{"formula": "BiCs4NO3Ru", "sg": "#15", "xc": "ML-r2SCAN+rVV10", "formation energy from the elements [eV per atom]": -1.12}